Machine-learning estimates, not calculations

crystal & system & theory & migration energy [eV] \\
\hline
4H-SiC & -2 state of Hf_Si + V_Si complex & estimated r2SCAN & 3.59 \\